| Compound | Symmetry | Case | Method | Remark | Trap level E_t − E_v (+1/0) [eV] |
|---|---|---|---|---|---|
| InN | F-43m | interstitial H | ML-r2SCAN with HSE06 band edges | further charges may be stable | 0.49 |